Estimates, from a fitted model

Columns: ML-estimated volume modulus [GPa]; ML-estimated Debye temperature θ_D [K]; ML-estimated melting point [K]; ML-estimated energy of formation [eV per atom]; ML-estimated microhardness [GPa]
tungsten sulfide W₃S, 259 273 2054 -0.12 9.6
BSe, 41.0 341 1281 -0.39 5.5
molybdenum boride Mo₂B₃, 308 792 2735 -0.50 24.6
tantalum tungsten boride Ta₀.₂₉W₀.₇₁B, 343 550 3053 -0.53 28.5
Sn₀.₅Ge₁.₅N, 70 312 909 0.05 5.2
intermetallic Ru₀.₉₇Fe₀.₀₃, 317 537 2398 0.02 3.52
strontium platinum fluoride SrPtF₆, 25.6 203 815 -2.54 2.19
tantalum gallium nitride Ta₃GaN, 245 321 2180 -0.72 9.5
Co(ClO₃)₂, 23.1 274 488 -0.32 2.08
MgTeS3O8, 25.2 287 650 -1.55 3.53
intermetallic Li₂₄Sn₁₃₆, 43.6 191 527 -0.14 1.03
Zn0.0215Mg0.1935Fe0.762O, 157 513 1720 -1.80 6.2
Ta₂AsC, 258 416 2714 -0.69 6.7
Tl₂BS, 35.7 123 779 -0.10 1.01
SrPCo₂O₄F₄, 69 400 1257 -2.68 4.45
zinc osmium oxide Zn₂Os₂O₇, 194 476 1511 -1.34 10.1
Ba₄Cu(ReO₆)₂ (R3̄m, rhombohedral), 101 301 1654 -2.41 6.8
ZnMo3S4, 93 332 1535 -0.79 4.18
Sr₂NiO₂Ca₂Se₂, 59 277 1659 -2.31 3.52
KCdP, 35.2 259 1133 -0.48 2.10
gadolinium palladium scandium boride GdPd₂.₄Sc₀.₆B₀.₃₅, 120 230 1509 -0.87 4.07
YLi, 29.7 256 959 0.02 0.487
rubidium cobalt fluoride RbCoF₄, 43.0 306 966 -2.52 2.50
HoY₂BrSe₄, 46.8 219 1683 -2.10 2.19
sodium gadolinium chromium oxide NaGdCr₄O₈, 181 544 2118 -2.64 12.6
P₅Ge₃, 46.6 346 960 -0.09 4.90
yttrium selenide Y₂Se₃, 55 246 1883 -2.14 2.75
GaAs₀.₇₈Sb₀.₂₂, 69 320 1283 -0.35 5.9
Ni₄Sb₈.₇₉Sn₃.₂₁, 79 234 950 -0.23 3.88
Na3NdBr6, 17.0 163 833 -1.99 0.56
VC₄H₆N₂I₂O (P1̄, triclinic), 11.8 193 597 -0.30 2.05
SiOs₂, 314 368 2260 -0.19 13.4